ML-r2SCAN meta-GGA gives Cs2Nb2Si3Sn3O18 (space group P3m1, No. 156) an average electron effective mass of 2.39 m_0.
ML-r2SCAN meta-GGA gives LiZnS2 (space group P-42_1m, No. 113) an enthalpy of formation of -0.91 eV/atom.
ML-r2SCAN meta-GGA predicts that RuIn6Ba5K2S3O14 (space group P-1, No. 2) has a low-frequency dielectric constant of 16.5.
ML-HSE06 hybrid DFT predicts that NbLuO4(0 1 0) (space group C2/m, No. 12) (from the bulk band edges) has an IP of 7.63 eV.
ML-r2SCAN meta-GGA gives the Tc impurity in Ag at T = 600 K a free energy of grain boundary segregation of -0.04 eV.
ML-r²SCAN+U+rVV10 gives CrSnMoO6 (space group P42nm) an estimated bandgap of 1.47 eV.
ML-r²SCAN, quasi-harmonic to first order predicts that W4Zr2Hf2La2O23 (space group C2/m, No. 12) has an average linear CTE at 300 K (r2SCAN) of 4.5 ppm/°C.
ML-r²SCAN with HSE06 band edges gives a Fe dopant on an In site in InAl3SiCN4 (space group Fmm2, No. 42) (remark: further charges may be stable) an acceptor level (1−/0) above E_v of 2.75 eV.
ML-r²SCAN+U predicts that CuBaO2 (space group Cmcm, No. 63) (remark: without LO-TO splitting) has a highest phonon wavenumber at q = 0 (without LO–TO splitting) of 563 cm⁻¹.
ML-r2SCAN meta-GGA gives AuTbC(1 0 1) (space group P4_2/mmc, No. 131) a work function Φ of 3.17 eV.
ML-r²SCAN+rVV10 with HSE06 band edges predicts that Sn(100) on LiF(110) (rock salt structure) has a φ_Bn of 6.11 eV.
ML-HSE06 hybrid DFT gives Sn12ScGe3S31F (space group Fmm2, No. 42) an estimated bandgap of 2.04 eV.
ML-r²SCAN with HSE06 band edges predicts that an O interstitial in MgMn2P2O8 (space group C2/c, No. 15) (in the growth environment that most promotes this defect) (remark: further charges may be stable) has an E_form (E_F at midgap) of 1.90 eV.
ML-r²SCAN+rVV10 predicts that Y6CuTe2 (space group P-62m) has a bulk elastic modulus of 63 GPa.
ML-r2SCAN meta-GGA predicts that TcGa3N4(1 1 0) (space group Pmn2_1, No. 31) has a work function Φ of 4.85 eV.
ML-r²SCAN with HSE06 band edges gives O vacancy in Rb2Ti3Sn2PbO11 (space group P21) (remark: further charges may be stable) an acceptor level (1−/0) above E_v of 2.90 eV.
ML-r²SCAN with HSE06's shift gives amorphous Mg-Hf-O (cation ratio Mg:Hf = 59:41) (remark: a learned potential made the glass; this method failed a lab check) an estimated Tauc band gap of 5.45 eV.
ML-r2SCAN meta-GGA gives Sn2Cu3Zn3Sr4 (space group Cm, No. 8) an ω_p of 3.01 eV.
ML-r²SCAN on a learned potential's paths gives Si vacancy diffusion in SiP (space group P6_3/mmc, No. 194) (ion charge: 3, path: the easiest) a barrier height for migration of 0.94 eV.
ML-r2SCAN meta-GGA predicts that UMn2CdO6(0 1 1) (space group P-1, No. 2) has a specific surface energy of 0.75 J/m^2.
ML-r2SCAN meta-GGA predicts that Al as a dilute alloying solute in fcc Cu has a solution enthalpy referenced to the pure solute element of -0.76 eV.
ML-r²SCAN+rVV10 with HSE06 band edges gives monolayer SnS on Zn(10-10) (remark: this method failed a lab check) a φ_Bn of 0.94 eV.
ML-r²SCAN with HSE06 band edges gives the AlN (10-10)/IrO2 interface (remark: this method failed a lab check) a φ_Bn of 3.71 eV.
ML-r2SCAN meta-GGA predicts that BaIrPtGa2 (space group P4/nmm) has an ω_p of 4.02 eV.
an ML model of a dielectric-dependent hybrid + SOC predicts that SrZr0.75Sn0.25O3/Ba0.5Ca0.5Zr0.25Hf0.75O3 on PbSnO3(001) (remark: this method failed a lab check) has a valence band offset of the first layer with respect to the second layer of -0.06 eV.
ML-HSE06 hybrid DFT gives Tc2ZnO8 (space group Cmce, No. 64) an estimated bandgap of 4.26 eV.
ML-r2SCAN meta-GGA predicts that the (130) surface of YbNiGa4 (space group Cmcm) has a work function Φ of 4.08 eV.
ML-r²SCAN+rVV10 with HSE06 band edges gives 1L ZrS3 contacted by Pb (100) (remark: this method failed a lab check) a φ_Bn of 0.08 eV.
ML-r2SCAN meta-GGA predicts that Ba2SnS3F2 (space group Pnma) has an isotopically pure average lattice thermal conductivity at 300 K (r2SCAN, BTE) of 2.31 W/m·K.
ML-r²SCAN+rVV10 predicts that P-3m1 TiSe2(0001) on P63/mmc TiSe(10-10) (remark: this method failed a lab check) has an ideal work of separation of 0.60 J/m^2.
ML-r2SCAN meta-GGA gives W2LuCsO8 (space group P2/c, No. 13) an average electron effective mass of 4.5 m_0.
ML-r2SCAN meta-GGA predicts that Cu2PdSi (space group F-43m) has a bulk elastic modulus of 174 GPa.